# A fitted model's guesses (not calculations)

Calculations on triclinic Al2 Dy1 La1 O6 (P$\bar{1}$) with ML-r2SCAN, quasi-harmonic to first order yield a r2SCAN-calculated average linear thermal expansivity at T = 300 K of 7.5 ppm/K.
Calculations on Cr2(TeO4)3 (C2/c) with ML-HSE yield an estimated band gap of 2.44 eV.
With ML-r2SCAN+rVV10, we obtain for HfSiS/GaSe monolayer an energy per unit area to separate the interface into unrelaxed slabs of 0.27 J m-2.
With ML-r²SCAN, we obtain for hexagonal C1 Ge1 Ta2 (P6$_{3}$/mmc) an α$_{V}$/3 at 300 K of 6.5 ppm/K.